Formula  Theory  Remark  Work per unit area to separate the interface into two free surfaces [J m-2]
tetragonal YSi2(001) deposited on MgPd(100)  ML-r²SCAN+rVV10  this method failed a lab check  3.7